orthorhombic Lu2GdH3O3 [P2_12_12_1] / ML-r2SCAN, quasi-harmonic to first order / r2SCAN-calculated average linear thermal expansivity at T = 300 K: 8.4 ppm/K
tetragonal Ho10Sn4C3 (holmium tin carbide) [I4/mmm] / ML-r2SCAN, quasi-harmonic to first order / r2SCAN-calculated average linear thermal expansivity at T = 300 K: 9.5 ppm/K
monoclinic CoMo3N4 (cobalt molybdenum nitride) [C2/m] / ML-r2SCAN, quasi-harmonic to first order / r2SCAN-calculated average linear thermal expansivity at T = 300 K: 7.1 ppm/K
tetragonal Co2Si (dicobalt silicide) [I-4m2] / ML-r²SCAN / αV/3 at 300 K: 10.6 ppm/K